Machine-learning estimates for known or invented materials (not calculations):

Within ML-r²SCAN+rVV10, amorphous (Al2O3)0.89(P2O5)0.11 (remark: a learned potential made the glass) is found to have a mean bond length of 1.778 Å.
Within ML-r2SCAN, MoPdB4 in Immm, no. 71 is found to have a sunlight absorbed by an opaque piece of 45.3 %.
Within ML-r2SCAN, NaNCO3 in Ibca, no. 73 is found to have a density of 2.19 g/cm³.
Within ML-r²SCAN+rVV10, Ti-terminated Mn5Si3-structured Ti5Si3(0001) with a Ru(0001) overlayer (remark: this method failed a lab check) is found to have a work of adhesion (at most twice the metal's surface energy) of 4.33 J/m².
Within ML-r²SCAN+rVV10, Sr2MnP2 in Cmc2_1, no. 36 is found to have a gap slope with pressure of -38 meV/GPa.
Within ML-r²SCAN+rVV10, TlTeCl in P6_3mc, no. 186 is found to have an electron mass (in the ab plane) of 0.42 m_e.
Zr6NbZn2Co2Pt5 in I4/mmm, no. 139 was studied in ML-r2SCAN, where its Poisson ratio equals 0.347.
Fr2RaCaBi2 in P-4m2, no. 115 was studied in ML-r²SCAN+rVV10, where its estimated least direct gap equals 0.98 eV.
Ba3AuPt2 in P2/c, no. 13 was studied in ML-r2SCAN, where its sunlight absorbed by an opaque piece equals 57.4 %.
Within ML-r2SCAN, Y11Fe2Ge10Pd2 in P2_13, no. 198 (remark: probably metallic, and in good metals electrons carry most of the heat) is found to have a minimum lattice thermal conductivity of 0.742 W/(m K).
Within ML-r²SCAN+rVV10, C6H6MgN8O4 in C2/c, no. 15 is found to have a longitudinal sound speed of 4.98 km/s.
Within ML-r²SCAN with spin–orbit coupling, K6TaSn7PbBrO21 in F-43m is found to have a valence spin splitting of 0.01 meV.
Sc5Zn2Sn in I4/mcm, no. 140 was studied in ML-r2SCAN, where its elastic constant (C13) equals 57 GPa.
Within ML-DD-RSH-CAM, Si on Al's site in InAlSb2 in P-4m2 (remark: further charges may be stable) is found to have a transition level below conduction band (+1/0) of 0.07 eV.
ZrCoNiRh in Pmmm, no. 47 was studied in ML-r2SCAN, where its elastic constant (C13) equals 145 GPa.
Within ML-r²SCAN+U, K2MoSi3O9 in P-1, no. 2 is found to have a largest atomic moment of 1.07 μB.